ML estimates for materials that may not exist (not first-principles results).

[ML-r2SCAN+U, with HSE06's ε∞] Ca3SrNiO5 in #129: ε(0) = 18.6
[ML-r2SCAN meta-GGA] iron-tungsten-silicon-boron amorphous alloy (67 at.% Fe, 8 at.% W, 19 at.% Si and 6 at.% B) (remark: a learned potential made the glass; the modulus is about 15% above a fully relaxed glass's): Young modulus = 166 GPa
[ML-r2SCAN+U] SrZr2(PO4)2 in #2, (1-11) surface: E_surf = 0.59 J/m²
[ML-r2SCAN meta-GGA] Y2NiPt3Si4 in #115, Ni–Pt exchange defect, charge: 0: close anti-site pair energy = -0.10 eV
[ML-r2SCAN+rVV10 with HSE06 band edges] P-4m2 HgCdTe2(100) [zincblende (110)] contacted by Fd-3m LiZn(111) (remark: this method failed a lab check): n-type Schottky barrier = -0.28 eV
[ML-r2SCAN+rVV10] Dy4HgSe2 in #166, (0001) surface: vacuum work function = 3.63 eV
[ML-HSE06 hybrid DFT] SrCa(SO4)2 in #164, (10-10) surface, from the bulk band edges: ionisation energy = 9.10 eV
[ML-r2SCAN+rVV10] tantalum disilicide (10−11) with an aluminum(001) overlayer (remark: this method failed a lab check): work of separation W_sep = 2.51 J/m²